Values estimated by a neural network for materials that may not exist.

Formula	Functional	Remark	Hole barrier from the first layer into the second [eV]
β-In0.25Ga1.75O3/β-In0.5Ga1.5O3 on β-Al1.5In0.5O3(−201)	an ML model of a dielectric-dependent hybrid+SOC	this method failed a lab check	-0.21
Sr₀.₅Ba₀.₅HfO₃/AgNbO₃ (substrate: SrTi₀.₇₅Ge₀.₂₅O₃(001))	an ML model of a dielectric-dependent hybrid+SOC	this method failed a lab check	-1.16
PbTiO₃/LaAlO₃ (substrate: LSAT(001))	an ML model of a dielectric-dependent hybrid+SOC	this method failed a lab check	1.29
PbSn₀.₂₅Hf₀.₇₅O₃/YScO₃ (substrate: SrTiO₃(001))	an ML model of a dielectric-dependent hybrid+SOC	this method failed a lab check	0.70